{"compound": "tetragonal B12 I1 Sr1", "space_group": "P4/mmm, #123", "method": "ML-r²SCAN", "permittivity at 633 nm (ε1)": 7.9}
{"compound": "rhombohedral As3 C1 Ca8 Te4", "space_group": "R-3m, #166", "method": "ML-r2SCAN+rVV10", "permittivity at 633 nm (ε1)": 5.9}